# Output of a DFT surrogate for real and hypothetical materials

## Mg2(SeO4)(TeO3) (space group P21)
ML-r2SCAN with spin–orbit coupling results
hole-band spin splitting: 4.31 meV

## BaCa2Sr3 (space group No. 123)
ML-DFT (r2SCAN) results
cell volume per atom: 51.6 Å³ per atom

## NbBiSeO6 (space group P31m), at 300 K
ML-DFT (r2SCAN) results
frequency at which the normalised accumulated lattice thermal conductivity reaches 50%: 52.6 cm⁻¹

## ScSe3Ti (space group No. 148)
ML-r2SCAN+rVV10 and r2SCAN results
m* (hole polaron): 1.92 m₀

## Ga6Ir3O8Y4Yb3 (space group No. 8)
ML-DFT (r2SCAN) results
elastic stiffness C13: 80 GPa

## CdCu2S2Se2Si (space group No. 2), cadmium-site europium (Eu(Cd)), under the most favorable growth conditions for the defect
ML-r2SCAN with HSE06 band edges results
remark: further charges may be stable
defect formation energy ΔH_D,q (q = 0, E_F = E_V): 0.72 eV

## hexagonal Ta3AlC2(0001)/hexagonal Si3N4(10-10)
ML-r2SCAN+rVV10 with HSE06 band edges results
remark: this method failed a lab check
p-SBH: 2.59 eV

## ORh6AsGe3 (space group P-6m2)
ML-DFT (r2SCAN) results
modulus of elasticity: 190 GPa

## 48.1Ta2O5·51.9BaO glass
ML-r2SCAN+rVV10 results
remark: a learned potential made the glass
mean cation coordination number: 6.44

## AlAsGa2Se3 (space group No. 8)
ML-r2SCAN+rVV10 and r2SCAN results
m* (hole polaron): 1.08 m₀

## ScO (space group P-62m), neutral O vacancy, O-rich
ML-DFT (r2SCAN) results
net moment change: 0.00 μ_B

## Pt(111) on KCl(110) (rock salt structure)
ML-r2SCAN+rVV10 results
remark: this method failed a lab check
wetting angle: 137 °